Zn15NiV16O48 (space group P1) was studied in ML-r²SCAN+U, where its incompressibility equals 147 GPa.

Within ML-r²SCAN with HSE06 band edges, carbon replacing oxygen in orthorhombic CsCdP₃O₉ (space group Pnma) (in the growth that favours it most) (remark: further charges may be stable) is found to have a defect formation energy E^f for a mid-gap Fermi level of 4.17 eV.

Within ML-r²SCAN+rVV10, La(001)/TiSi-terminated Ti₅Si₃(101̄1) (Mn5Si3 structure) (remark: this method failed a lab check) is found to have an ideal work of separation (W_sep) of 2.55 J/m2.

the β-Ga₂O₃(2̄01)/NiAl interface was studied in ML-r²SCAN, where its γ_int equals -1.74 J/m2.